Predictions of a model fitted to DFT for materials that may not exist.

Task: estimate the ML-DFT-r2SCAN result for CsLaO₇Ta₂ (P4/mmm).
Answer: estimated least direct gap with spin-orbit coupling 2.85 eV

Q: What does ML-DFT-HSE06 give for Mg₂PaRb₃S₆ (C2/m)?
A: The estimated least direct gap with spin-orbit coupling is 3.26 eV.